Values estimated by a neural network for materials that may not exist:

ML-r²SCAN+rVV10 with HSE06 band edges run on titanium carbide (100)/MoSSe monolayer (S side down) junction (remark: this method failed a lab check) finished: Schottky barrier Φn = 0.4 eV
ML-r²SCAN run on KMoO3(OH) (P212121) finished: average electron effective mass = 7 m0